Learned estimates of DFT results for possibly hypothetical materials (not simulated directly)

| Compound | Space group | Case | Method | Remark | Result |
|---|---|---|---|---|---|
| C14H12O8S4 | P-1 | - | ML-r²SCAN+rVV10 | - | electron band mass 4.0 m0 |
| Na2HgSnTeS3 | Cm | neutral Na-site vacancy, at the Na-rich extreme | ML-r²SCAN | - | ΔE_f 2.84 eV |
| La3Zn | Pm-3m | - | ML-r²SCAN | - | ΔH_f -0.12 eV atom⁻¹ |
| K4TeO4 | P-1 | (111) face | ML-r²SCAN | - | surface formation energy 0.24 J m-2 |
| Pt | Fm-3m | dilute Ag solute | ML-r²SCAN | - | enthalpy of solution from the pure element 0.06 eV |
| Mg4Al2Zn4Te3Se12 | R-3 | F on Se's site | ML-DD-RSH-CAM | further charges may be stable | (+1/0) defect level above the top of the valence band 1.13 eV |
| Co2Pt3Ni | P-3m1 | (11-20) face | ML-RPBE | - | H adsorption energy (RPBE) -0.37 eV |
| cubic Si (111)/cubic ZnGa2O4 (100) | - | - | ML-r²SCAN+rVV10 | this method failed a lab check | work of separation 2.79 J m-2 |
| Cd0.8125Mg0.1875S0.8125Te0.1875/In0.1875Al0.375Ga0.4375Sb heterojunction grown on InP(001) | - | - | ML-HSE06 + spin-orbit coupling | this method failed a lab check | hole barrier from the first layer into the second layer -1.72 eV |
| amorphous SiO2/HfO2 with an oxide layer of 50% Al and 50% Tm, at 3.6×10¹⁴ cations/cm² | - | - | ML-r²SCAN | a learned potential made the glass; this method failed a lab check; the HfO2 is largely crystalline | ΔV_th -0.090 V |
| TiTaN | P3m1 | (01-11) face | ML-r²SCAN | - | workfunction 3.96 eV |
| Hg0.1875Cd0.8125S0.0625Te0.9375/Hg0.625Zn0.3125Cd0.0625Te heterojunction grown on Hg0.1875Mg0.8125Te(001) | - | - | ML-HSE06 + spin-orbit coupling | this method failed a lab check | hole barrier from the first layer into the second layer -0.24 eV |
| MgCd2ZnSe4 | I-4 | substitutional Sm on the Cd site, growth conditions giving the lowest defect formation energy | ML-r²SCAN+rVV10 with HSE06 band edges | further charges may be stable | formation energy for E_F in the middle of the band gap 0.80 eV |
| AlFeNiN | P4/mmm | (102) face | ML-r²SCAN | - | surface formation energy 1.59 J m-2 |
| I4/mcm CuAl2(110) on Fm-3m YSb(100) | - | - | ML-r²SCAN+rVV10 | this method failed a lab check | work of separation 1.22 J m-2 |
| Ta2AlS | P63/mmc | neutral S-site vacancy, at the S-rich extreme | ML-r²SCAN | - | ΔE_f 2.70 eV |
| La2AgAu | Pmn21 | - | ML-r²SCAN | - | predicted electronic band gap 0.00 eV |
| Si-B-Ti-O-N glass (cation ratio Si:B:Ti = 81:13:6, N/(N+O) = 0.6) | - | - | ML-r²SCAN with HSE06's shift | a learned potential made the glass; this method failed a lab check | predicted Tauc gap 3.63 eV |
| TlAlS2 | I4/mcm | (111) surface | ML-r²SCAN | - | ionisation energy 5.52 eV |
| Y2PtMg8 | P4/mmm | - | ML-r²SCAN | - | shear modulus G 27.9 GPa |
| CaPtCl6 | Fmm2 | - | ML-HSE06 | - | predicted electronic band gap 3.07 eV |
| Rh(001) on Ta2C(01−11) (anti-CdI2 structure) | - | - | ML-r²SCAN+rVV10 | this method failed a lab check | work of separation 5.19 J m-2 |
| Fr8K2Ba9Sn6Cl40 | P-1 | - | ML-HSE06 | - | predicted electronic band gap 3.74 eV |
| amorphous SiO2/HfO2 with an oxide layer of 75% Ge and 25% Sr | - | - | ML-r²SCAN | a learned potential made the glass; this method failed a lab check; the HfO2 is largely crystalline | ΔV_th -0.407 V |